Machine-learning estimates for real and hypothetical materials (not first-principles results).

Co₂SiP₄Se₁₄ in C2/c
functional: ML-HSE06
clamped-ion dielectric permittivity ε(∞): 6.96